Machine-learning estimates, not calculations

## orthorhombic Pd3B(001) covered by hexagonal Nb3Te4(10-10)
ML-predicted r²SCAN+rVV10 results
work of separation: 1.7 J/m^2

## α-Pt2Si(112) covered by fcc Ni(111)
ML-predicted r²SCAN+rVV10 results
work of separation: 3.8 J/m^2

## tetragonal Cu2CdSiTe4(110) covered by cubic CoAl(110)
ML-predicted r²SCAN+rVV10 results
remark: this method failed a lab check: work of separation
work of separation: 1.4 J/m^2

## cubic LaPt2(111) covered by trigonal Co2AlSi2(01-11)
ML-predicted r²SCAN+rVV10 results
work of separation: 2.8 J/m^2

## Pm-3m YbHg(111) on Fm-3m Li2O(111)
ML-predicted r²SCAN+rVV10 results
remark: this method failed a lab check: work of separation
work of separation: 0.6 J/m^2

## cubic CdS(110) covered by pyrochlore Bi2Ru2O7(110)
ML-predicted r²SCAN+rVV10 results
remark: this method failed a lab check: work of separation
work of separation: 1 J/m^2

## orthorhombic BiInO3(110) covered by SnSe(010) (Cmcm)
ML-predicted r²SCAN+rVV10 results
work of separation: 0.5 J/m^2

## cubic TbHg(111) covered by fcc Pd(100)
ML-predicted r²SCAN+rVV10 results
work of separation: 3.9 J/m^2

## Au(001) on BeO(11−20) (wurtzite structure)
ML-predicted r²SCAN+rVV10 results
remark: this method failed a lab check: a work of adhesion's change between two substrates
work of separation: 0.6 J/m^2

## tetragonal CuInS2(110) covered by rhombohedral Ni3S2(10-11)
ML-predicted r²SCAN+rVV10 results
remark: this method failed a lab check: work of separation
work of separation: 0.7 J/m^2

## orthorhombic MoP2(010) covered by bcc Na(110)
ML-predicted r²SCAN+rVV10 results
work of separation: 1.4 J/m^2

## trigonal BeF2(10-11) covered by α-MoB(001)
ML-predicted r²SCAN+rVV10 results
remark: this method failed a lab check: work of separation
work of separation: 0.7 J/m^2

## orthorhombic ThS2(011) covered by cubic TbHg(100)
ML-predicted r²SCAN+rVV10 results
remark: this method failed a lab check: work of separation
work of separation: 2.1 J/m^2

## orthorhombic SrCaGe(101) covered by cubic TaC(100)
ML-predicted r²SCAN+rVV10 results
remark: this method failed a lab check: work of separation
work of separation: 1.3 J/m^2

## orthorhombic NiGe(001) covered by cubic LaSn3(110)
ML-predicted r²SCAN+rVV10 results
work of separation: 1.8 J/m^2

## wurtz-stannite Cu2MgSiS4(010) covered by wurtz-kesterite Ag2ZnSiS4(010)
ML-predicted r²SCAN+rVV10 results
work of separation: 0.8 J/m^2